Estimates for ideal, clean interfaces

ML-r2SCAN+rVV10 gives a Fm-3m TiC (100)/Pnma ScAlO3 (001) stack (remark: this method failed a lab check: work of separation) a work of separation per unit area of 0.95 J/m^2.
ML-r2SCAN+rVV10 predicts that a P42/mnm ZnSb2O6 (100)/Pm-3m Ca3SnO (110) stack has a work of separation per unit area of 2.34 J/m^2.
ML-r2SCAN+rVV10 gives a Fm-3m CeO2 (110)/R-3c NdAlO3 (10-14) stack a work of separation per unit area of 1.69 J/m^2.
ML-r2SCAN+rVV10 predicts that a P21/m TaSe3 (001)/Fd-3m Ti2C (110) stack has a work of separation per unit area of 3.51 J/m^2.
ML-r2SCAN+rVV10 predicts that a R-3m Y2C (0001)/I41/a BaWO4 (101) stack (remark: this method failed a lab check: work of separation) has a work of separation per unit area of 0.85 J/m^2.
ML-r2SCAN+rVV10 predicts that a P63/mmc Ta4AlC3 (0001)/P63/mcm Ta5N6 (0001) stack has a work of separation per unit area of 3.07 J/m^2.
ML-r2SCAN+rVV10 predicts that Ag(001) on Si3N4(0001) (α-silicon nitride structure) (remark: this method failed its lab check) has an interface separation energy of 0.96 J/m^2.
ML-r2SCAN+rVV10 predicts that a Fm-3m Pd (111)/P63/mmc Os (10-10) stack has a work of separation per unit area of 4.98 J/m^2.
ML-r2SCAN+rVV10 predicts that a Fm-3m Pb (100)/Pm-3m Pd3Sn (110) stack has a work of separation per unit area of 2.4 J/m^2.
ML-r2SCAN+rVV10 predicts that an Im-3m Cr (110)/Pnma SrSnO3 (001) stack (remark: this method failed a lab check: work of separation) has a work of separation per unit area of 3.69 J/m^2.
ML-r2SCAN+rVV10 gives a P3121 GeO2 (10-10)/C2/c Nb2O5 (100) stack a work of separation per unit area of 2.76 J/m^2.
ML-r2SCAN+rVV10 gives a Pm-3m LaCd (100)/I41/amd ScPO4 (110) stack (remark: this method failed a lab check: work of separation) a work of separation per unit area of 1.18 J/m^2.
ML-r2SCAN+rVV10 predicts that an I4/mmm NbPd3 (001)/R-3m Sb (0001) stack has a work of separation per unit area of 1.84 J/m^2.
ML-r2SCAN+rVV10 predicts that a P-31c Ti3O (0001)/Pmc21 AlInN2 (100) [wurtzite (11-20)] stack (remark: this method failed a lab check: work of separation) has a work of separation per unit area of 3.96 J/m^2.
ML-r2SCAN+rVV10 gives P63/mmc AuSn(10-11) on P63/mmc ZrNi3(0001) a work of separation per unit area of 2.73 J/m^2.
ML-r2SCAN+rVV10 predicts that the corundum-structured Al2O3 (01−12)–Sc (0001) interface (remark: this method failed a lab check: a work of adhesion's change between two substrates) has an interface separation energy of 1.98 J/m^2.
ML-r2SCAN+rVV10 gives a R3m KNO3 (11-20)/P3121 AlPO4 (0001) stack a work of separation per unit area of 0.8 J/m^2.
ML-r2SCAN+rVV10 gives a Pm-3m KMgH3 (110)/Cmc21 Ca3Ti2O7 (100) stack a work of separation per unit area of 0.66 J/m^2.
ML-r2SCAN+rVV10 gives an I4/m Ti5Te4 (110)/R-3m BaGeF6 (10-10) stack (remark: this method failed a lab check: work of separation) a work of separation per unit area of 0.41 J/m^2.
ML-r2SCAN+rVV10 gives a Fm-3m Ir (100)/R-3m KErS2 (10-11) stack (remark: this method failed a lab check: work of separation) a work of separation per unit area of 1.54 J/m^2.
ML-r2SCAN+rVV10 predicts that a Fm-3m CoSi2 (110)/P-3m1 Sb2Te (0001) stack has a work of separation per unit area of 1.24 J/m^2.
ML-r2SCAN+rVV10 gives a Pm-3m ThTe (110)/P-3m1 Mg3Nb6O11 (11-20) stack (remark: this method failed a lab check: work of separation) a work of separation per unit area of 2.04 J/m^2.
ML-r2SCAN+rVV10 gives a Fd-3m HfW2 (110)/F-43m HoNiSb (110) stack (remark: this method failed a lab check: work of separation) a work of separation per unit area of 3.26 J/m^2.
ML-r2SCAN+rVV10 predicts that a C2/m BaBiO3 (010)/P42/nmc HfO2 (100) stack has a work of separation per unit area of 2.01 J/m^2.
ML-r2SCAN+rVV10 gives a Pm-3n Mo3Ge (100)/Fm-3m NdTe (100) stack a work of separation per unit area of 2.1 J/m^2.
ML-r2SCAN+rVV10 gives C2/m HgCdO2(11-1) on Fd-3m C(110) a work of separation per unit area of 1.76 J/m^2.
ML-r2SCAN+rVV10 gives a P6/mmm ZrB2 (0001)/Pm-3m ScPd3 (100) stack a work of separation per unit area of 4.82 J/m^2.
ML-r2SCAN+rVV10 predicts that a Fdd2 PdF4 (100)/P-3m1 HfS2 (0001) stack has a work of separation per unit area of 0.44 J/m^2.
ML-r2SCAN+rVV10 gives an I4/m Ti5Te4 (100)/Pm-3m BaNbO3 (100) stack a work of separation per unit area of 0.51 J/m^2.
ML-r2SCAN+rVV10 predicts that a Pnma Ca2Si (100)/P63mc CdSe (0001)A stack has a work of separation per unit area of 1.16 J/m^2.
ML-r2SCAN+rVV10 gives a Pm-3m YAg (100)/P6/mmm YB2 (10-10) stack a work of separation per unit area of 4.73 J/m^2.
ML-r2SCAN+rVV10 gives an I-43d Y2C3 (100)/Cmcm HfGe2 (010) stack a work of separation per unit area of 2.28 J/m^2.